Surrogate-model predictions

Q: What does ML-HSE06 give for F at a site normally held by O and Cd substituting for Hf side by side in monoclinic HfO2 (space group P21/c) (remark: shallow levels aren't counted)?
A: The ε(+1/0) referenced to the valence band edge is 0.82 eV.

Q: What does estimated HSE06 give for Cl in place of one C atom next to F substituting for C in 4H-SiC (remark: shallow levels aren't counted)?
A: The +4/+3 level, VBM-referenced is 1.18 eV.

Task: estimate the ML-predicted HSE06 result for a nearest-neighbor pair of a Mn_i interstitial and a Be_i interstitial in wurtzite GaN (remark: shallow levels aren't counted).
Answer: ε(+2/+1) above the valence band maximum 2.88 eV

Task: estimate the estimated HSE06 result for a complex of N on the Si site and a H atom at an interstitial site in beta-Si3N4 (space group P63/m) (remark: shallow levels aren't counted).
Answer: +1/0 thermodynamic level (from VBM) 0.84 eV

Q: What does estimated HSE06 give for a complex of an interstitial Cl atom and Mg at a site normally held by Ga at nearest-neighbour separation in β-Ga2O3 (remark: shallow levels aren't counted)?
A: The transition level above valence band (0/-1) is 3.25 eV.

Q: What does surrogate HSE06 give for C on Zr's site next to Ge on Zr's site in monoclinic ZrO2 (remark: shallow levels aren't counted)?
A: The -4/-6 charge-state transition energy above the VBM is 5.14 eV.

Task: estimate the ML-HSE06 result for the first-neighbour pair formed by C occupying one Al site and Be at a site normally held by Al in α-Al2O3 (remark: shallow levels aren't counted).
Answer: ε(-2/-4) − E_V 6.55 eV

Task: estimate the ML-predicted DFT-HSE06 result for vanadium at an interstitial site next to Al on the Sc site in cubic O3Sc2 (space group Ia-3, #206) (remark: shallow levels aren't counted).
Answer: (2-/-) thermodynamic transition level above the valence band edge 5.65 eV

Q: What does ML-estimated HSE06 give for interstitial In next to the Fe_i defect in bixbyite In2O3 (remark: shallow levels aren't counted)?
A: The ε(+5/+4) − E_V is 1.29 eV.

Q: What does ML-predicted HSE06 give for the nearest-neighbour configuration of the N-on-O substitution and Cd at a site normally held by Y in cubic Y2O3 (space group Ia-3) (remark: shallow levels aren't counted)?
A: The -1/-2 level relative to the VBM is 2.99 eV.

Task: estimate the ML-HSE06 result for Al on C's site next to interstitial Cr in diamond (remark: shallow levels aren't counted).
Answer: position of the +1/0 level above the VBM 3.06 eV

Q: What does surrogate HSE06 give for one Ge atom in place of a host Zr atom and the Cd_Zr substitutional defect side by side in HfZrO4 (space group Pc) (an ordered alloy) (remark: shallow levels aren't counted)?
A: The location of ε(0/-1) above the valence band edge is 1.17 eV.

Task: estimate the ML-estimated HSE06 result for the nearest-neighbour configuration of N on the F sublattice and Y on the Ca sublattice in CaF2 (space group Fm-3m) (remark: shallow levels aren't counted).
Answer: transition level above valence band (+1/0) 2.93 eV

Q: What does ML-estimated HSE06 give for Ba substituting for Si directly beside Y occupying one Si site in silicon (remark: shallow levels aren't counted)?
A: The transition level above valence band (+1/0) is 0.67 eV.

Q: What does ML-HSE06 give for a nearest-neighbor pair of a gallium atom occupying a boron site and fluorine on the nitrogen site in BN (space group F-43m) (remark: shallow levels aren't counted)?
A: The +2/+1 ionization level above the VBM is 2.77 eV.

Task: estimate the ML-predicted HSE06 result for one K atom in an interstitial position in the first coordination shell of substitutional Na on the Si site in Si2N2O (space group Cmc21) (remark: shallow levels aren't counted).
Answer: +1/0 thermodynamic level (from VBM) 0.62 eV